Estimates, from a fitted model

Columns: ML-estimated E_g [eV]; ML-estimated atomic volume [Å³/atom]; ML-estimated bulk modulus [GPa]
Rb2Gd2Sb2Se9: 1.37, 29.7, 25
Sr2CdSO6 (P21/c): 4.79, 13.53, 100
Cs2LiS4Ta: 3.35, 31.1, 16
Zr0.61Ti0.39O2: 3.65, 11.26, 160
Cs2Mg5Sb4: 1.22, 32.8, 24
Cs2Tl2GeSe4: 1.97, 34.6, 15
Rb2FeGe3Se8: 1.82, 28.9, 21
Li0.3V0.1Ta0.9O2 (P63/mmc): 0.74, 11.10, 160
In3As1.84P1.16: 0.74, 26.9, 62
K4Na9(SbSe3)4: 2.10, 28.8, 18
K3WClO4: 5.14, 20.9, 26
Ag3As0.8Sb0.2S3: 2.02, 21.3, 29
K1.4Li0.6MoO4: 4.52, 16.70, 28
Cu2CdGeS1.64Te2.36: 1.22, 24.3, 59
Cd0.07Zn0.93Se: 2.56, 23.1, 63
Na4Hf3Se14: 1.78, 24.9, 31
Ba3CeRu1.8Ir0.2O9: 0.71, 14.56, 130
Os2S0.15Cd2O6.85: 0.20, 12.08, 180
K2Mo3Se3O16: 3.10, 15.12, 34
Cs3AgO2: 2.17, 29.1, 24
Mn0.2Te0.8O2: 2.76, 13.70, 63
Mg0.62Co0.38O: 3.39, 9.51, 160
Fe0.01Ga0.99N: 3.09, 11.45, 200
Sr6Y2Ti4O17: 3.61, 13.22, 140
NaNb2S10Ta: 1.18, 20.9, 40
NaTi0.2InTe1.8O6: 3.89, 14.56, 52
In0.09Ga0.91P: 2.24, 20.8, 80
KBaN: 0.96, 26.8, 31
BaZnNiWO6: 2.99, 11.99, 140
Ba4.9Zn0.1Nb4O15: 3.82, 14.20, 120
Zn2GaAgS4: 2.81, 20.5, 73
MnZnV2O7: 1.74, 12.12, 100